Estimates for ideal, clean interfaces

We ran surrogate r2SCAN+rVV10 on rock-salt InTe (100) covered by B2 TbMg (100) and found that its work of separation is 2.26 J m-2.

When cubic TmAu (100) covered by tetragonal MoO2 (001) is calculated with surrogate r2SCAN+rVV10, the work of separation is 3.7 J m-2.

When Ag (001) on Mo5Si3 (101) is calculated with surrogate r2SCAN+rVV10 (remark: this method has passed no lab check, and failed one on pairs that react), the work of separation is 2.37 J m-2.

When CrB-type TaB (111) covered by B2 VTc (111) is calculated with surrogate r2SCAN+rVV10, the work of separation is 5.25 J m-2.